barium platinum phosphide (Ba2Pt8P) (I41/amd, no. 141) by ML-DFT (r2SCAN) → E_f -0.69 eV per atom
amorphous Al53Ga47 oxynitride with 40% N by ML-DFT (r2SCAN) (remark: a learned potential made the glass) → ε(0) 10.7
Sr-In-Ga compound Sr8InGa2 (C2/m, no. 12) by ML-DFT (r2SCAN) → Drude plasma energy ħΩ_p 1.39 eV
BiMo2O7 (Cmcm) by ML-r2SCAN+rVV10 → bulk modulus 147 GPa